RuB₃₁N₃₂ in Imm2, B/Ru site exchange, charge: 0 by ML-r²SCAN → site-exchange energy for two neighboring atoms 2.10 eV
BaPbP in P4/nmm, Ba and Pb on each other's sites, charge: 0 by ML-r²SCAN → site-exchange energy for two neighboring atoms 1.61 eV
Al₇GdN₈ in Cm, Al/Gd site exchange, charge: 0 by ML-r²SCAN → site-exchange energy for two neighboring atoms 0.12 eV
Cs₃Bi₂Cl₉ in P3̄m1, Bi/Cs site exchange, charge: 0 by ML-r2SCAN+rVV10 → site-exchange energy for two neighboring atoms 2.86 eV
BaSnO3 in C222, Ba and Sn on each other's sites, charge: 0 by ML-r²SCAN → site-exchange energy for two neighboring atoms 5.46 eV
K₃Y₂BiS₆ in C2/m, Y/K site exchange, charge: 0 by ML-r2SCAN+rVV10 → site-exchange energy for two neighboring atoms 1.42 eV
Cd₂SnO₄ in I4/mmm, Sn/Cd site exchange, charge: 0 by ML-r²SCAN → site-exchange energy for two neighboring atoms 1.04 eV
YNbO3 in Pnma, Nb and Y on each other's sites, charge: 0 by ML-r2SCAN+U → site-exchange energy for two neighboring atoms 2.76 eV
In₅Ir₂O₁₂ in C222, In/Ir site exchange, charge: 0 by ML-r²SCAN → site-exchange energy for two neighboring atoms 0.86 eV
Ti₆MnGe in P4̄, Mn/Ti site exchange, charge: 0 by ML-r²SCAN → site-exchange energy for two neighboring atoms 0.09 eV
CaHfScIn₉ in P4̄3m, Hf/Ca site exchange, charge: 0 by ML-r²SCAN → site-exchange energy for two neighboring atoms 0.17 eV
YZn₂Sn in P4/mmm, Sn/Zn site exchange, charge: 0 by ML-r²SCAN → site-exchange energy for two neighboring atoms 0.33 eV
Ta₄NiB in P4/nbm, Ta/Ni site exchange, charge: 0 by ML-r²SCAN → site-exchange energy for two neighboring atoms 2.48 eV
AgCu(SO₄)₂ in R3̄, S/Cu site exchange, charge: 0 by ML-r²SCAN → site-exchange energy for two neighboring atoms 3.41 eV
MnSiTe3 in P-1, Mn and Si on each other's sites, charge: 0 by ML-r2SCAN+rVV10 → site-exchange energy for two neighboring atoms 1.48 eV
Zr3Cu4Ti4 in Immm, Cu and Ti on each other's sites, charge: 0 by ML-r²SCAN → site-exchange energy for two neighboring atoms 0.77 eV
BaMg3Si4O12 in C2, Ba and Si on each other's sites, charge: 0 by ML-r²SCAN → site-exchange energy for two neighboring atoms 6.64 eV
PbSiO4 in Cc, Si and Pb on each other's sites, charge: 0 by ML-r²SCAN → site-exchange energy for two neighboring atoms 2.42 eV
Mn₂V₃Fe₃O₁₄ in P1̄, V/Fe site exchange, charge: 0 by ML-r2SCAN+U → site-exchange energy for two neighboring atoms 0.95 eV
Pr₂US₅ in Pnma, Pr/S site exchange, charge: 0 by ML-r2SCAN+rVV10 → site-exchange energy for two neighboring atoms 6.79 eV
Fe₄Ge in I4/m, Fe/Ge site exchange, charge: 0 by ML-r²SCAN → site-exchange energy for two neighboring atoms 0.14 eV
La₅Rh₃In₂ in I2₁3, La/Rh site exchange, charge: 0 by ML-r²SCAN → site-exchange energy for two neighboring atoms 2.59 eV
BaScZnP2 in Cmc21, Sc and Ba on each other's sites, charge: 0 by ML-r2SCAN+rVV10 → site-exchange energy for two neighboring atoms 2.68 eV
Ni3Pd in Pm-3m, Ni and Pd on each other's sites, charge: 0 by ML-r²SCAN → site-exchange energy for two neighboring atoms -0.01 eV
Na₈EuSn₆ in P2₁/m, Sn/Eu site exchange, charge: 0 by ML-r²SCAN → site-exchange energy for two neighboring atoms 1.69 eV
Mn₃Ir in Pm3̄m, Ir/Mn site exchange, charge: 0 by ML-r²SCAN → site-exchange energy for two neighboring atoms 0.91 eV
Mg₂Pd₃Pt₃ in Pmmm, Pd/Pt site exchange, charge: 0 by ML-r²SCAN → site-exchange energy for two neighboring atoms 0.03 eV
Ge₂SeO in P2₁/m, O/Se site exchange, charge: 0 by ML-r2SCAN+rVV10 → site-exchange energy for two neighboring atoms 1.34 eV
Ni6PtO8 in Fm-3m, Ni and Pt on each other's sites, charge: 0 by ML-r2SCAN+U → site-exchange energy for two neighboring atoms 1.96 eV
H₁₇C₂₁N₃O₅F₆ in P4̄, C/N site exchange, charge: 0 by ML-r²SCAN → site-exchange energy for two neighboring atoms 1.57 eV
SrCu₂SiS₄ in I4̄2m, Si/Cu site exchange, charge: 0 by ML-r2SCAN+rVV10 → site-exchange energy for two neighboring atoms 2.78 eV
ordered MgSb₀.₁₂₅As₀.₈₇₅ in F4̄3m, As/Sb site exchange, charge: 0 by ML-r²SCAN → site-exchange energy for two neighboring atoms 0.17 eV